Neural-network predictions for possibly hypothetical materials (not first-principles results)

Within ML-r2SCAN, Li₃MgZrNb₃Cr₄O₂₄ [P2, monoclinic] is found to have an optical permittivity ε_opt of 4.3.

Within ML-HSE06 + SOC, the interface of In₀.₅Ga₀.₅As₀.₆₂₅P₀.₃₇₅ with Al₀.₃₇₅In₀.₆₂₅As, (001) orientation, at the in-plane lattice constant of In₀.₁₂₅Al₀.₈₇₅As (remark: this method failed a lab check) is found to have a CBO (In₀.₆₂₅Al₀.₃₇₅As − In₀.₅Ga₀.₅As₀.₆₂₅P₀.₃₇₅) of 0.1 eV.